Predictions of a model fitted to DFT for real and hypothetical materials.

At the ML-r2SCAN+rVV10 level, LiTaAs<sub>2</sub> in R-3m, No. 166 shows a ΔE<sub>f</sub> of -0.58 eV/atom.